Machine-learning estimates, not calculations

At the surrogate DFT-HSE06 level, fluorine on the phosphorus site neighboring titanium on the gallium site in GaP shows a binding energy (positive if they attract) (F_P(+1) + Ti_Ga(0) → F_P–Ti_Ga(+1)) of 0.98 eV.
At the ML-DFT-HSE06 level, sulfur on the oxygen site neighboring selenium on the oxygen site in monoclinic Ga2O3 shows a binding energy (positive if they attract) (S_O(+2) + Se_O(0) → S_O–Se_O(+2)) of 0.79 eV.
According to surrogate DFT-HSE06, aluminum on the zirconium site neighboring lithium in an interstitial position in monoclinic ZrO2 (P21/c) has a binding energy (positive if they attract) (Al_Zr(0) + Li_i(+1) → Al_Zr–Li_i(+1)) of 0.75 eV.
At the estimated DFT-HSE06 level, interstitial Fe next to interstitial Mn in diamond cubic Si (Fd-3m) shows a binding energy (positive if they attract) (Fe_i(+1) + Mn_i(+1) → Fe_i–Mn_i(+2)) of 0.24 eV.
At the ML-estimated DFT-HSE06 level, beryllium in an interstitial position neighboring carbon in an interstitial position in monoclinic HfO2 (P21/c) shows a binding energy (positive if they attract) (between neutral defects) of 3.99 eV.
At the ML-estimated DFT-HSE06 level, lithium on the aluminum site neighboring manganese on the aluminum site in rhombohedral AlLaO3 (R-3c) shows a binding energy (positive if they attract) (between neutral defects) of 1.73 eV.
At the ML-estimated DFT-HSE06 level, carbon in an interstitial position neighboring copper in an interstitial position in molybdenite (MoS2) (P63/mmc) shows a binding energy (positive if they attract) (C_i(-1) + Cu_i(0) → C_i–Cu_i(-1)) of 1.43 eV.
At the ML-DFT-HSE06 level, diffusion of the Si_Zn-V_Zn complex in ZnTe (neutral charge state) shows a migration barrier of 1.88 eV.
At the surrogate DFT-HSE06 level, manganese on the germanium site neighboring strontium on the germanium site in α-quartz GeO2 (remark: shallow levels aren't counted) shows a transition level above valence band (0/-1) of 2.18 eV.
According to surrogate DFT-HSE06, sulfur on the silicon site neighboring lithium in an interstitial position in zinc blende Si0.5Ge0.5 (ordered arrangement of the alloy atoms) has a binding energy (positive if they attract) (Fermi level at the conduction band's bottom) of 0.63 eV.
According to estimated DFT-HSE06, sulfur on the oxygen site neighboring zirconium on the zinc site in monoclinic ZnGaInO4 (P2/m) (ordered arrangement of the alloy atoms) has a binding energy (positive if they attract) (Fermi level at the valence band's top) of -2.03 eV.
According to ML-DFT-r2SCAN, Zr_i diffusion in GaSb (neutral charge state) has a migration barrier of 1.47 eV.